Neural-network predictions for possibly hypothetical materials (not simulated directly):

Compound  Symmetry  System  Theory  Remark  Result
Li2Sc6ZnW3C12  Cmm2, no. 35  -  ML-GGA-PBEsol  -  shear modulus 113 GPa
melt-quenched amorphous Zr0.62Si0.26Al0.12O1.94  -  -  ML-r²SCAN+rVV10  a learned potential made the glass  density ρ 4.40 g/cm³
Pt3Si2  Cmcm  (111) surface  ML-r²SCAN  -  electron work function 4.96 eV
CuC5PO3NH6Cl2  P21/c  -  ML-G0W0 with spin-orbit coupling  -  estimated energy gap 3.93 eV